At the ML-r²SCAN level, CaGd2O4 (Fd-3m) shows a shear elastic modulus of 45.9 GPa.
At the ML-r²SCAN level, RaBe2(PO4)2 (P-3m1) shows a shear elastic modulus of 53 GPa.
According to ML-r²SCAN, Sr4RhCu6Ge6 (Im-3m) has a shear elastic modulus of 43.7 GPa.
At the ML-r²SCAN level, Pt3Ga5Ge (C2/c) shows a shear elastic modulus of 21.7 GPa.
According to ML-r²SCAN, La36W5TeO72 (P-1) has a shear elastic modulus of 53 GPa.
According to ML-r²SCAN, Sc2AuSi (Amm2) has a shear elastic modulus of 56 GPa.
According to ML-GGA-PBEsol, calcium diboride (Pmmn) has a shear elastic modulus of 70 GPa.
According to ML-r²SCAN, Ti3NiO (Cmcm) has a shear elastic modulus of 92 GPa.
At the ML-r²SCAN level, Sr2Al4Ga2Ni (Cmcm) shows a shear elastic modulus of 42.8 GPa.
According to ML-r²SCAN, SrZr5O11 (Cmcm) has a shear elastic modulus of 60 GPa.
According to ML-r2SCAN+rVV10, Pb4Sb6S13 (C2/c) has a shear elastic modulus of 14.7 GPa.
At the ML-r²SCAN level, CoPt5Bi (P4/mmm) shows a shear elastic modulus of 59 GPa.